Approximate values from a learned model for materials that may not exist:

Calculations on GaZn2PdEu4 in R-3m with ML-DFT-r2SCAN yield an interband ε2 (2 eV) of 11.7.

With ML-DFT-r2SCAN, we obtain for Ir4SnAgGd2 in P63/mmc an interband ε2 (2 eV) of 22.1.

Calculations on Au2CuZr in Pmmn with ML-DFT-r2SCAN yield an interband ε2 (2 eV) of 17.0.

Calculations on Ge4InC2S in P-6m2 with ML-DFT-r2SCAN yield an interband ε2 (2 eV) of 7.3.

With ML-DFT-r2SCAN, we obtain for Pt9Sc2Mg in P4/mmm an interband ε2 (2 eV) of 27.9.

With ML-r2SCAN+rVV10, we obtain for GaIrBa2 in Amm2 an interband ε2 (2 eV) of 14.6.

With ML-DFT-r2SCAN, we obtain for Ba2PtAl2 in P4/mbm an interband ε2 (2 eV) of 14.0.

With ML-DFT-r2SCAN, we obtain for GaNi4La2Sb3 in P-4m2 an interband ε2 (2 eV) of 13.9.

With ML-DFT-r2SCAN, we obtain for Rh28Ga9TaMg14Hf10 in P-4m2 an interband ε2 (2 eV) of 16.2.

Calculations on Al2ZnHf3C in P4/mmm with ML-DFT-r2SCAN yield an interband ε2 (2 eV) of 22.4.

With ML-DFT-r2SCAN, we obtain for V3Sb6Ir3Os3W5 in Pnma an interband ε2 (2 eV) of 26.8.

Calculations on La4EuSe5 in C2/m with ML-r2SCAN+rVV10 yield an interband ε2 (2 eV) of 3.22.